Properties predicted by machine learning (not calculations)

ML-r²SCAN+rVV10 predicts that the W(110)/B-ended MgB2(10−14) interface (remark: this method failed a lab check) has an ideal work of separation of 3.8 J/m2.